Estimated by a model fitted to DFT

Q: What does surrogate r²SCAN+rVV10 give for monoclinic ZrTe3 (001) grown on hexagonal Ti (10-11)?
A: The work of separation is 2.6 J/m².

Q: What does surrogate r²SCAN+rVV10 give for monoclinic Ta2Te3 (20-1) grown on orthorhombic HfSi2 (010)?
A: The work of separation is 1.3 J/m².

Q: What does surrogate r²SCAN+rVV10 give for cubic LaNi2 (110) grown on cubic ScB12 (110)?
A: The work of separation is 4.2 J/m².

Task: estimate the surrogate r²SCAN+rVV10 result for C15 MgCu2 (111) grown on antiperovskite Ti3InN (111).
Answer: work of separation 3.4 J/m²

Q: What does surrogate r²SCAN+rVV10 give for the Cu3Au (111)/polar orthorhombic hafnia-type ZrO2 (100) interface (remark: this method failed a lab check: a work of adhesion's change between two substrates)?
A: The work of separation is 0.8 J/m².

Q: What does surrogate r²SCAN+rVV10 give for tetragonal V8N (110) grown on hexagonal Ti5Si3 (10-10)?
A: The work of separation is 4.5 J/m².

Q: What does surrogate r²SCAN+rVV10 give for the La (001)/Zr-ended ZrB2 (0001) interface (remark: this method has passed no lab check, and failed one on pairs that react)?
A: The work of separation is 2.5 J/m².

Task: estimate the surrogate r²SCAN+rVV10 result for rock-salt TbAs (100) grown on palmierite-type Ba3P2O8 (0001) (remark: this method failed a lab check: work of separation).
Answer: work of separation 0.4 J/m²

Task: estimate the surrogate r²SCAN+rVV10 result for orthorhombic Pt3Ge2 (101) grown on orthorhombic Co2Si (100).
Answer: work of separation 3.8 J/m²

Q: What does surrogate r²SCAN+rVV10 give for P4/mmm MnIr(101) on P63/mmc Ta3AlC2(0001)?
A: The work of separation is 5 J/m².

Q: What does surrogate r²SCAN+rVV10 give for the Pt (111)/Al-ended AlB2 (0001) interface (remark: this method has passed no lab check, and failed one on pairs that react)?
A: The work of separation is 4.8 J/m².

Q: What does surrogate r²SCAN+rVV10 give for CsCl-type NdHg (110) grown on cubic CsH (100) (remark: this method failed a lab check: work of separation)?
A: The work of separation is 0.5 J/m².

Q: What does surrogate r²SCAN+rVV10 give for I4/m Ga2Te5(121) on I4/mcm SrS2(001)?
A: The work of separation is 0.5 J/m².

Task: estimate the surrogate r²SCAN+rVV10 result for hexagonal NbAu2 (10-10) grown on tetragonal Mo2B (001).
Answer: work of separation 5.2 J/m²

Q: What does surrogate r²SCAN+rVV10 give for hexagonal LaZn5 (0001) grown on monoclinic Ta2O5 (100) (remark: this method failed a lab check: work of separation)?
A: The work of separation is 1.4 J/m².

Task: estimate the surrogate r²SCAN+rVV10 result for bcc W (100) grown on tetragonal CuAlS2 (110) (remark: this method failed a lab check: work of separation).
Answer: work of separation 2.8 J/m²